Approximate values: calculated results with some random noise added.

In this work, the E_seg (relative to bulk InP) for substitutional Si on the Al or In site at the In₀.₅Al₀.₅As/InP(001) heterointerface (0.72×10¹⁴ cm⁻²) at the approximate r2SCAN level is -0.04 eV.
The short answer is that the approximate r2SCAN segregation energy relative to bulk silicon for O_i at the Ge/Si(001) heterointerface (0.84×10¹⁴ cm⁻²) (remark: a nearly equal site gives another shift) is -0.03 eV.
The approximate HSE06 functional places the segregation energy relative to bulk silicon for substitutional B on Ge or Si sites at the Ge/Si(001) interface (1.69×10¹⁴ cm⁻²) at about -0.40 eV.
Modelling Mg_Ge or Mg_Si at the interface between Si and the Si₀.₇₅Ge₀.₂₅(001) substrate (0.83×10¹⁴ cm⁻²) (remark: the alloy is an ordered stand-in) with approximate r2SCAN, one finds that the E_seg (relative to bulk Si₀.₇₅Ge₀.₂₅) is about -0.04 eV.
Going by approximate r2SCAN, the E_seg (relative to bulk Si₀.₅Ge₀.₅) for Bi substituting for Ge or Si at the Si₀.₅Ge₀.₅/Si(110) heterointerface (0.6×10¹⁴ cm⁻²) (remark: the alloy is an ordered stand-in) should be about 0.0 eV.
The table lists the approximate r2SCAN segregation energy relative to bulk silicon for N in place of Ge or Si at the interface of Ge on Si(110) (1.59×10¹⁴ per cm²) (remark: another sort of site lies lower) as about -0.15 eV.
The table lists the approximate r2SCAN E_seg (relative to bulk GaN) for substitutional Mg on the Al or Ga site at the AlN/GaN(0001) heterointerface (2.85×10¹⁴ cm⁻²) as -0.03 eV.
Property: segregation energy relative to bulk silicon; system: In substituting for Ge or Si at the Si₀.₇₅Ge₀.₂₅/Si(110) heterointerface (0.6×10¹⁴ cm⁻²) (remark: the alloy is an ordered stand-in); approximate r2SCAN value: about -0.09 eV.
Checked the approximate r2SCAN E_seg (relative to bulk GaN) for B in place of Ga or In at the interface of In0.25Ga0.75N on GaN(0001) (2.85×10¹⁴ per cm²) and got about -0.7 eV.
Approximate r2SCAN puts the segregation energy relative to bulk silicon for F as an interstitial at the interface of Ge on Si(001) (0.84×10¹⁴ per cm²) at -0.29 eV.
The approximate r2SCAN prediction for the segregation energy relative to bulk silicon of Pb substituting for Ge or Si at the Si₀.₇₅Ge₀.₂₅/Si(001) heterointerface (0.84×10¹⁴ cm⁻²) (remark: the alloy is an ordered stand-in) is 0.0 eV.
Result for substitutional N on Ge or Si sites at the Ge/Si(001) interface (1.69×10¹⁴ cm⁻²) (remark: another sort of site lies lower), approximate HSE06 level, segregation energy relative to bulk silicon: about -0.1 eV.
Entry for Cu as an interstitial at the interface of In0.5Ga0.5P on GaAs(001) (0.78×10¹⁴ per cm²): approximate r2SCAN E_seg (relative to bulk GaAs) = about -0.23 eV.
